{"compound": "Y3ZnRe2", "space_group": "#123", "method": "ML-r2SCAN meta-GGA", "Js [T]": 0.025}